{"formula": "orthorhombic Ga4PdReSr2", "sg": "Amm2, orthorhombic", "xc": "ML-r2SCAN", "bulk modulus B [GPa]": 62}
{"formula": "a-Se63Te31Ga6", "xc": "ML-r2SCAN+rVV10", "remark": "a learned potential made the glass", "density ρ [g/cm³]": 4.87}
{"formula": "Li2CuF4", "sg": "P21/c", "case": "at 300 K", "xc": "ML-r2SCAN", "lattice thermal conductivity without isotope scattering [W/m-K]": 3.16}
{"formula": "trigonal ScULaO6", "sg": "P-31c, trigonal", "xc": "ML-r2SCAN", "hole effective mass [m_e]": 2.58}
{"formula": "tetragonal lithium aluminum telluride (LiAlTe2)", "sg": "I-42d, tetragonal", "xc": "ML-r2SCAN and r2SCAN+rVV10", "static dielectric constant κ": 7.7}
{"formula": "GeNb2O7", "sg": "C2/c", "xc": "ML-r2SCAN", "clamped-ion permittivity ε∞ computed with the r2SCAN functional": 5.08}
{"formula": "crystalline ZrC on amorphous ZrO2", "xc": "ML-r2SCAN", "remark": "a learned potential made the glass", "work of adhesion Wad for rigid separation [J m-2]": 2.08}
{"formula": "Cr in Cu at 450 K", "xc": "ML-r2SCAN", "Gibbs free energy of grain boundary segregation [eV]": -0.31}